Machine-learned estimates follow: all values approximate what the named method would give, and none is a calculation or measurement. Some random noise has been added.

As for Sb on a host lattice site in the interfacial region of NbGe2 (CrSi2 type)/SiGe(110) (remark: an idealized interface), the segregation energy (energy change on moving the dopant from inside the semiconductor to its most stable interface site) with surrogate r2SCAN comes out at -1.5 eV.
At the surrogate HSE06 level, the pair binding energy (energy of the isolated neutral defects minus that of the neutral pair) for F at an interstitial site and W at a site normally held by Ti in adjacent positions in the rutile TiO2 lattice is 2.06 eV.
In this work, the neutral binding energy (referenced to the two isolated neutral defects, positive if pairing is favoured) for substitutional S on the As site in the first coordination shell of an extra Pt atom between lattice sites in zinc-blende BAs at the surrogate HSE06 level is about 1.7 eV.
The relaxed separation energy per unit area for Sc(0001) on sinoite-type Si2N2O(110) with B impurities at 1.3e15 cm⁻² trapped beneath the film (remark: this method failed its lab check), according to surrogate r2SCAN+rVV10, is 1.9 J/m2.
[surrogate r2SCAN] The interface segregation energy (lowest-energy interface site minus semiconductor bulk site) for an interstitial Fe atom at the buried interface of amorphous Hf0.5Zr0.5O1.45N0.36-covered Si(001) (remark: an idealized interface; a learned potential made the glass) is about -0.1 eV.
In the case of Cd on the B sublattice and the B vacancy on neighbouring sites in zinc-blende BAs, the binding energy (neutral pair relative to its separate neutral parts, positive if bound) from surrogate HSE06 is 1.81 eV.
The surrogate r2SCAN+rVV10 number for the relaxed separation work (lower of the values for leaving the impurity on the film or on the substrate) of an overlayer of Mo(110) on berlinite-type AlPO4(10-12) with a sheet density of 1.3e15 Cl atoms per cm² at the buried interface (remark: this method failed a lab check: a work of adhesion's change between two substrates) is 0.7 J/m2.
The entry for an interstitial vanadium atom in the first coordination shell of one Hf atom in an interstitial position in ZrO2 records the surrogate HSE06 binding energy (neutral pair relative to its separate neutral parts, positive if bound) as -0.6 eV.
If you need the complex binding energy (sum of the two neutral formation energies minus that of the neutral pair) for a single Pt adatom directly beside one Fe atom adsorbed on the sheet in monolayer WSe2, surrogate HSE06 gives about 2.5 eV.
